Surrogate-model predictions for real and hypothetical materials:

[ML-r²SCAN+rVV10] C12H10ScN4O4 (No. 49): volumetric mass density = 1.63 g/cm^3